Estimates, from a fitted model

For each compound: ML-estimated thermal expansion coefficient α [10⁻⁶/K]; ML-estimated Young's modulus [GPa]; ML-estimated enthalpy of formation from the elements [eV/atom]; ML-estimated characteristic Debye temperature [K]; ML-estimated thermal conductivity [W/(m K)]
Mg1 S3 Ti1: 14, 90, -1.51, 389, 1.9
Ag1 Cs3 Mo2 O8: 26, 29, -1.96, 184, 0.8
lithium pertechnetate (LiTcO4): 40, 40, -1.70, 304, 2.8
Sr0.2Ba0.8AgBi2: 18, 51, -0.57, 154, 11
P0.25Sb0.75: 12, 60, -0.01, 213, 5.7
BaGa2SiTe6: 14, 37, -0.70, 171, 0.62
PGa3: 14, 100, -0.22, 312, 7.3
Cs0.95Rb0.05F: 33, 26, -2.87, 172, 0.72